Rough figures, taken from calculations and perturbed at random

According to approximate HSE06, La on Zr's site next to Nb on Zr's site in monoclinic ZrO2 (P21/c) has an E_b for La_Zr[0] + Nb_Zr[+] → (La_Zr-Nb_Zr)[+] (positive means attraction) of -0.17 eV.

According to approximate HSE06, F on O's site next to Ga on Al's site in α-Al2O3 (R-3c) has an E_b for F_O[+] + Ga_Al[0] → (F_O-Ga_Al)[+] (positive means attraction) of 0.75 eV.

According to approximate HSE06, C on Si's site next to interstitial N in diamond cubic Si (Fd-3m) has an E_b for C_Si[0] + N_i[0] → (C_Si-N_i)[0] (positive means attraction) of 0.77 eV.

According to approximate HSE06, the nitrogen–fluorine complex (N_O–F_O) in HZO (Pc, No. 7) (ordered mixed crystal) has an E_b for E_F = E_v + E_g/2 (positive means attraction) of 0.42 eV.